Estimates from a network trained on simulations for possibly hypothetical materials:

Within ML-r2SCAN meta-GGA, Fe₈K₅Te₁₀ in #148 is found to have an average electron effective mass of 6.9 m₀.
Rb2Li2ZrSe4 in C2/m was studied in ML-r2SCAN+rVV10, where its average electron effective mass equals 0.59 m₀.
H₃OZnAs₂F₁₃ in #62 was studied in ML-r2SCAN+U+rVV10, where its average electron effective mass equals 0.75 m₀.
Within ML-r2SCAN meta-GGA, ScFeSb₂O₇ in #5 is found to have an average electron effective mass of 1.07 m₀.
BiAlAs2O8 in P-1 was studied in ML-r2SCAN+rVV10, where its average electron effective mass equals 0.83 m₀.
Bi₃AlBa₃ in #64 was studied in ML-r2SCAN+rVV10, where its average electron effective mass equals 0.55 m₀.
Within ML-r2SCAN+rVV10, C₁₂H₈AgN₃O₃S in #2 is found to have an average electron effective mass of 5.9 m₀.
Within ML-r2SCAN+U, CoTl₅F₈ in #65 is found to have an average electron effective mass of 16.6 m₀.
Within ML-r2SCAN+rVV10, ReCs₂I₂Br₄ in #12 is found to have an average electron effective mass of 4.6 m₀.
Am₃LuBa₆Te₂O₁₀ in #123 was studied in ML-r2SCAN meta-GGA, where its average electron effective mass equals 7.6 m₀.
La4Si2PPbClO10 in Pnma was studied in ML-r2SCAN+rVV10, where its average electron effective mass equals 2.45 m₀.
Within ML-r2SCAN meta-GGA, K2SrF4 in I-42d is found to have an average electron effective mass of 0.55 m₀.